Machine-learning estimates, not calculations

{"formula": "tetragonal FePt(100) on top of rhombohedral Pt2Te3(0001)", "xc": "ML-r2SCAN+rVV10", "work of interfacial separation [J m⁻²]": 1.6}